# Values estimated by a neural network for known or invented materials (not calculations)

Formula & Symmetry & Functional & Result \\
\hline
La2Ag4CoPd & Amm2 & ML-r²SCAN & energy of formation -0.3 eV per atom \\
C5H9N3 & P2_1/c & ML-r²SCAN & bulk modulus 12 GPa \\
CuPdTe4 & P1 & ML-r2SCAN+D4 & shear modulus 22 GPa \\
Rb4C2S9 & C2/c & ML-r2SCAN+rVV10 & bulk modulus 16 GPa \\